formula	functional	remark	result
Ga0.5625In0.4375As/ZnSe0.75S0.25 heterojunction (substrate: GaAs(110))	ML-HSE06 with spin–orbit coupling	this method failed a lab check	conduction band discontinuity ΔEc (positive if higher in ZnS0.25Se0.75) 0.33 eV
AlSb0.9375As0.0625/In0.1875Al0.3125Ga0.5Sb heterojunction (substrate: GaAs(001))	ML-HSE06 with spin–orbit coupling	this method failed a lab check	conduction band discontinuity ΔEc (positive if higher in In0.1875Al0.3125Ga0.5Sb) 0.11 eV